Surrogate-model predictions (not first-principles results)

Formula, Symmetry, System, Method, Remark, Result
"AgNbO₃/Ca₀.₅Pb₀.₅Sn₀.₇₅Ge₀.₂₅O₃ heterojunction, strained to SrTiO₃ (001)", -, -, an ML model of a dielectric-dependent hybrid with spin–orbit coupling, this method failed a lab check, conduction band offset ΔE_c (positive if lower in AgNbO₃) 1.03 eV
Pd(110)–single-layer PtTe₂ interface, -, -, ML-r²SCAN+rVV10, -, unrelaxed work of separation W_sep 2.11 J/m²
monoclinic Bi₂O₁₁Sn₄, "C2/c, #15", "vacancy on the Bi sublattice, at the allowed chemical potentials that minimize its formation energy", ML-r²SCAN with HSE06 band edges, further charges may be stable, formation energy with the Fermi level at midgap 3.57 eV
SrLi4NbVO9, P1, -, ML-r²SCAN, -, ε(0) 10.5
Ta₅As₄/CdS(0001) interface, -, -, ML-r²SCAN, -, interfacial energy 0.42 J/m²
Pt(001) bonded to LaAlO₃(10−14), -, -, ML-r²SCAN+rVV10 with HSE06 band edges, -, electron injection barrier 2.37 eV
LuAu2CrS4, C2/c, -, "an ML model of a calculation of effective masses (r²SCAN on HSE06's structure, without spin-orbit coupling)", -, direction-averaged hole mass 0.84 m0
hexagonal In₁₂Pt₇Sr₂, "P-6, #174", (21-31) slab, ML-RPBE, -, energy of hydrogen adsorption with the revised Perdew–Burke–Ernzerhof (RPBE) functional -0.18 eV